Machine-learning estimates, not calculations

Within ML-r2SCAN+rVV10, Pd(110) [Fm-3m] on ZnV2O6(001) [C2/m] (remark: this method failed a lab check: work of separation) is found to have an ideal work of separation of 1.14 J/m2.
Within ML-r2SCAN+rVV10, CuZn(110) on Sc2O3(110) (bixbyite structure) (remark: this method failed a lab check: a work of adhesion's change between two substrates) is found to have an ideal work of separation of 0.94 J/m2.
Within ML-r2SCAN+rVV10, TiC(100) [Fm-3m] on Nb3Al2C(110) [P4132] is found to have an ideal work of separation of 3.2 J/m2.
HfSe3(10-1) [P21/m] on InI(010) [Cmcm] was studied in ML-r2SCAN+rVV10, where its ideal work of separation equals 0.36 J/m2.
Within ML-r2SCAN+rVV10, ZrB2(10-11) [P6/mmm] on ErSb(100) [Fm-3m] is found to have an ideal work of separation of 1.77 J/m2.
Within ML-r2SCAN+rVV10, CoSn(10-10) [P6/mmm] on ZrTe(10-10) [P-6m2] is found to have an ideal work of separation of 1.18 J/m2.
Sr4P2O(001) [I4/mmm] on BeS(100) [F-43m] was studied in ML-r2SCAN+rVV10, where its ideal work of separation equals 2.1 J/m2.
Al(100) [Fm-3m] on BeSiN2(100) [Pna21] was studied in ML-r2SCAN+rVV10 (remark: this method failed a lab check: work of separation), where its ideal work of separation equals 2.08 J/m2.
Within ML-r2SCAN+rVV10, Cu(001) on CaMoO4(112) (scheelite structure) (remark: this method failed a lab check: a work of adhesion's change between two substrates) is found to have an ideal work of separation of 0.76 J/m2.
Pd(001) on C-ended Ti3AlC(111) (antiperovskite structure) was studied in ML-r2SCAN+rVV10 (remark: this method has passed no lab check, and failed one on pairs that react), where its ideal work of separation equals 4.54 J/m2.
Within ML-r2SCAN+rVV10, CaBr2(110) [Pnnm] on B6As(01-12) [R-3m] is found to have an ideal work of separation of 0.68 J/m2.
Within ML-r2SCAN+rVV10, Fm-3m Au(100) on Pm-3m PdCu3(100) is found to have an ideal work of separation of 3.19 J/m2.
Within ML-r2SCAN+rVV10, HoTe(100) [Fm-3m] on TlInTe2(110) [I4/mcm] (remark: this method failed a lab check: work of separation) is found to have an ideal work of separation of 0.71 J/m2.
Hf(0001) [P63/mmc] on AlSb(111)B [F-43m] was studied in ML-r2SCAN+rVV10 (remark: this method failed a lab check: work of separation), where its ideal work of separation equals 2.9 J/m2.
Within ML-r2SCAN+rVV10, PrCd(100) [Pm-3m] on FeRh(110) [Pm-3m] is found to have an ideal work of separation of 2.8 J/m2.
Th(110) [Fm-3m] on LiZn(110) [Fd-3m] was studied in ML-r2SCAN+rVV10, where its ideal work of separation equals 1.75 J/m2.
Fd-3m YNi2(111) on Pm-3m LiTl(111) was studied in ML-r2SCAN+rVV10, where its ideal work of separation equals 2.4 J/m2.
Within ML-r2SCAN+rVV10, R-3m MoB2(01-12) on Pbcn Mo2C(101) is found to have an ideal work of separation of 5.79 J/m2.
GdNbO4(22-1) [C2/c] on AgScSe2(10-10) [P-3m1] was studied in ML-r2SCAN+rVV10, where its ideal work of separation equals 1.18 J/m2.
HfGe2(010) [Cmcm] on Na(100) [Im-3m] was studied in ML-r2SCAN+rVV10, where its ideal work of separation equals 1.21 J/m2.
the Fe(110)/β-silicon nitride-structured Si3N4(10−10) interface was studied in ML-r2SCAN+rVV10 (remark: this method failed its lab check), where its ideal work of separation equals 3.14 J/m2.
Within ML-r2SCAN+rVV10, Ni3C(10-14) [R-3c] on Ag2O(100) [Pn-3m] (remark: this method failed a lab check: work of separation) is found to have an ideal work of separation of 3.37 J/m2.
MgB4(100) [Pnma] on CdSe(111)A [F-43m] was studied in ML-r2SCAN+rVV10, where its ideal work of separation equals 0.7 J/m2.
F-43m Li2AgSb(100) on I4/mmm Ba2SnO4(001) was studied in ML-r2SCAN+rVV10, where its ideal work of separation equals 0.84 J/m2.
Within ML-r2SCAN+rVV10, P63/mmc NiAs(10-10) on Pnma YF3(010) (remark: this method failed a lab check: work of separation) is found to have an ideal work of separation of 0.27 J/m2.
the Ca(001)/K-ended KMgF3(001) interface was studied in ML-r2SCAN+rVV10 (remark: this method failed a lab check: a work of adhesion's change between two substrates), where its ideal work of separation equals 0.22 J/m2.
YGe(111) [Cmcm] on Bi(01-12) [R-3m] was studied in ML-r2SCAN+rVV10, where its ideal work of separation equals 1.12 J/m2.
Fm-3m Ir2P(100) on Pm-3m TlBr(110) was studied in ML-r2SCAN+rVV10 (remark: this method failed a lab check: work of separation), where its ideal work of separation equals 1.29 J/m2.
Mo2N(100) [I41/amd] on AgLaOS(001) [P4/nmm] was studied in ML-r2SCAN+rVV10 (remark: this method failed a lab check: work of separation), where its ideal work of separation equals 1.83 J/m2.
ZrTe3(001) [P21/m] on BaMg2Sb2(0001) [P-3m1] was studied in ML-r2SCAN+rVV10 (remark: this method failed a lab check: work of separation), where its ideal work of separation equals 0.54 J/m2.
Within ML-r2SCAN+rVV10, I4/mcm Nb5Ge3(110) on I-42m Zr3GeO8(001) (remark: this method failed a lab check: work of separation) is found to have an ideal work of separation of 2.44 J/m2.
Rh2P(110) [Fm-3m] on NaMgF3(010) [Pnma] was studied in ML-r2SCAN+rVV10 (remark: this method failed a lab check: work of separation), where its ideal work of separation equals 0.5 J/m2.